A fitted model's guesses for real and hypothetical materials:

ML-DFT-r2SCAN predicts that Mn2Rh8As in C2/m has a Fermi-level density of states of 0.9 per eV per atom.
ML-DFT-HSE06 gives K2NaIrF6 in Fm-3m a predicted Eg^dir of 4.6 eV.
ML-DFT-r2SCAN gives sodium lanthanum sulfate in C2/m a cohesive energy per atom of 5.1 eV per atom.
ML-DFT-r2SCAN predicts that Hf9Ge3Ir4Ru8 in P2/m has a plasma frequency along the direction where it is highest of 4.0 eV.